ML estimates for real and hypothetical materials (not first-principles results)

* Zr6MnRu5 (P21, no. 4): ML-r²SCAN sunlight absorbed by an opaque piece 44 %
* Hf6Mg4Ga12Ni (C2/m, no. 12): ML-r²SCAN sunlight absorbed by an opaque piece 41 %
* TiV2Pd7 (P2221, no. 17): ML-r²SCAN sunlight absorbed by an opaque piece 38 %
* VMg3 (P4/mmm, no. 123): ML-r²SCAN sunlight absorbed by an opaque piece 31 %
* Ca8Fe5Pd19Pt2 (Ibam, no. 72): ML-r²SCAN sunlight absorbed by an opaque piece 41 %
* CaGd3MgIr (P2/m, no. 10): ML-r²SCAN sunlight absorbed by an opaque piece 43 %
* Ca3Pd2Zn2 (C2/m, no. 12): ML-r²SCAN sunlight absorbed by an opaque piece 33 %
* YTaIr2Al (R-3m, no. 166): ML-r²SCAN sunlight absorbed by an opaque piece 49 %
* Y6Ru5Ir (Immm, no. 71): ML-r²SCAN sunlight absorbed by an opaque piece 40 %
* NiMn2Te6 (P-31m, no. 162): ML-r²SCAN sunlight absorbed by an opaque piece 44 %
* Pd6Hf5In (Cmmm, no. 65): ML-r²SCAN sunlight absorbed by an opaque piece 41 %
* MgPt2Br9 (I41/amd, no. 141): ML-r²SCAN sunlight absorbed by an opaque piece 73 %
* Rh2Ga9 (Pc, no. 7): ML-r²SCAN sunlight absorbed by an opaque piece 38 %
* Li7MgBi (P3m1, no. 156): ML-r2SCAN+rVV10 sunlight absorbed by an opaque piece 39 %
* Sc2Ti4Ga6Ir3 (P4/mbm, no. 127): ML-r²SCAN sunlight absorbed by an opaque piece 43 %
* Au2ZrZn (P63/mmc, no. 194): ML-r²SCAN sunlight absorbed by an opaque piece 49 %
* MgCa6SiAs3 (P-6m2, no. 187): ML-r²SCAN sunlight absorbed by an opaque piece 68 %
* La4Al2Si5 (P2/m, no. 10): ML-r²SCAN sunlight absorbed by an opaque piece 46 %
* La4YAg (P4/mmm, no. 123): ML-r²SCAN sunlight absorbed by an opaque piece 36 %
* Nb5N6 (Cmmm, no. 65): ML-r²SCAN sunlight absorbed by an opaque piece 42 %
* Y4PTe3 (I4/mmm, no. 139): ML-r2SCAN+rVV10 sunlight absorbed by an opaque piece 54 %
* Sc2MgHfAs4 (P2/m): ML-r²SCAN sunlight absorbed by an opaque piece 57 %
* Nb2Fe21B6 (Fm-3m, no. 225): ML-r²SCAN sunlight absorbed by an opaque piece 40 %
* CaMg9Si3 (C2/m, no. 12): ML-r²SCAN sunlight absorbed by an opaque piece 33 %
* Sc4NiBi2 (I4/mcm, no. 140): ML-r²SCAN sunlight absorbed by an opaque piece 50 %
* Sr2AuZn4Sn3 (P-4m2, no. 115): ML-r²SCAN sunlight absorbed by an opaque piece 43 %
* Ti3Ru5P4 (Pm): ML-r²SCAN sunlight absorbed by an opaque piece 44 %
* Ag3Cu7Al2 (R-3m, no. 166): ML-r²SCAN sunlight absorbed by an opaque piece 21 %
* In4Cu3 (P6/mmm, no. 191): ML-r²SCAN sunlight absorbed by an opaque piece 18 %
* CsRb2Ag2Cl7 (I4/mmm): ML-r2SCAN+rVV10 sunlight absorbed by an opaque piece 65 %
* YRh2Zn3 (P6/mmm, no. 191): ML-r²SCAN sunlight absorbed by an opaque piece 38 %
* BaAu2AsSe4 (I222, no. 23): ML-r2SCAN+rVV10 sunlight absorbed by an opaque piece 71 %